# Learned estimates of DFT results for known or invented materials (not calculations)

We ran ML-r2SCAN+rVV10 with HSE06 band edges on BeO (112̄0) [P6₃mc]/InP (110) [F4̄3m] and found that its valence-band edge of the film above that of the substrate is -3.23 eV.